# Surrogate-model predictions for known or invented materials (not calculations)

BeSiN2 in Pna21 by ML-r2SCAN meta-GGA → bulk modulus 232 GPa
Sc3Rh4Al8 in Fm-3m by ML-r2SCAN meta-GGA → bulk modulus 142 GPa
SrNiAl3 in I4mm by ML-r2SCAN meta-GGA → bulk modulus 72 GPa
Tl6Sb8Os3O29 in Pnma by ML-r2SCAN+U → bulk modulus 99 GPa
Mo3Au2Si6 in I4/mmm by ML-r2SCAN meta-GGA → bulk modulus 192 GPa
ZrRhZnAu in Cmmm by ML-r2SCAN meta-GGA → bulk modulus 164 GPa
YZnRhGe2 in I-4m2 by ML-r2SCAN meta-GGA → bulk modulus 118 GPa
Ni3Bi2S2 in R-3m by ML-r2SCAN meta-GGA → bulk modulus 72 GPa
LaIr3Ge2 in Imma by ML-r2SCAN meta-GGA → bulk modulus 193 GPa
C15H17NO2 in P21 by ML-r2SCAN+rVV10 → bulk modulus 12 GPa
Sr3La2Y4S12 in C2/m by ML-r2SCAN meta-GGA → bulk modulus 55 GPa
Ca6ScN5 in P63/mcm by ML-r2SCAN meta-GGA → bulk modulus 80 GPa